Formula  Functional  Remark  Result
GaAs0.9375P0.0625/Al0.6875Ga0.3125As on GaAs(110)  ML-HSE06 + SOC  this method failed a lab check  valence band offset E_v(GaAs0.9375P0.0625) − E_v(Al0.6875Ga0.3125As) 0.37 eV
In0.875Al0.125P/In0.5625Ga0.4375As heterostructure, (001) orientation, at the in-plane lattice constant of In0.375Al0.625As  ML-HSE06 + SOC  this method failed a lab check  valence band offset E_v(In0.875Al0.125P) − E_v(In0.5625Ga0.4375As) -0.56 eV
In0.1875Al0.8125As0.25Sb0.75/Zn0.625Mg0.375Se0.1875Te0.8125 on GaSb(001)  ML-HSE06 + SOC  this method failed a lab check  valence band offset E_v(In0.1875Al0.8125As0.25Sb0.75) − E_v(Zn0.625Mg0.375Se0.1875Te0.8125) 0.70 eV
Si0.21875Ge0.78125/Al0.875Ga0.125As0.8125P0.1875 heterostructure, (110) orientation, at the in-plane lattice constant of MgS  ML-HSE06 + SOC  this method failed a lab check  valence band offset E_v(Si0.21875Ge0.78125) − E_v(Al0.875Ga0.125As0.8125P0.1875) 1.07 eV
In0.3125Ga0.6875As/InAs0.5P0.5 heterostructure, (001) orientation, at the in-plane lattice constant of InP  ML-HSE06 + SOC  this method failed a lab check  valence band offset E_v(In0.3125Ga0.6875As) − E_v(InAs0.5P0.5) 0.20 eV
In0.6875Ga0.3125As/Al0.375Ga0.625Sb on GaSb(110)  ML-HSE06 + SOC  this method failed a lab check  valence band offset E_v(In0.6875Ga0.3125As) − E_v(Al0.375Ga0.625Sb) -0.37 eV
In0.375Ga0.625As0.8125P0.1875/Cd0.3125Mg0.6875Se on InP(110)  ML-HSE06 + SOC  this method failed a lab check  valence band offset E_v(In0.375Ga0.625As0.8125P0.1875) − E_v(Cd0.3125Mg0.6875Se) 1.43 eV
Hg0.0625Cd0.125Mg0.8125S0.3125Te0.6875/Hg0.3125Zn0.4375Mg0.25Te heterostructure, (001) orientation, at the in-plane lattice constant of Zn0.3125Mg0.6875Te  ML-HSE06 + SOC  this method failed a lab check  valence band offset E_v(Hg0.0625Cd0.125Mg0.8125S0.3125Te0.6875) − E_v(Hg0.3125Zn0.4375Mg0.25Te) -0.62 eV